{"formula": "Cu₂HgSnSe₄", "sg": "I4̄2m, no. 121", "case": "Vac_Hg⁰, Hg-rich", "xc": "ML-r²SCAN", "ΔEf [eV]": 0.81}
{"formula": "Zn₃BeS₄", "sg": "F222, no. 22", "case": "Vac_S⁰, S-rich", "xc": "ML-r²SCAN", "ΔEf [eV]": 3.78}
{"formula": "RbPt₂RhSe₆", "sg": "P1, no. 1", "case": "Vac_Rh⁰, Rh-rich", "xc": "ML-r²SCAN", "ΔEf [eV]": 2.97}
{"formula": "CuTmO(PO₄)", "sg": "Pnma, no. 62", "case": "Vac_Cu⁰, Cu-rich", "xc": "ML-r²SCAN", "ΔEf [eV]": 3.10}